Surrogate-model predictions

Calculations on the In–vacancy pair moving on the Hf sublattice in monoclinic hafnia (-5 charge state) with ML-estimated DFT-HSE06 yield a migration barrier of 2.49 eV.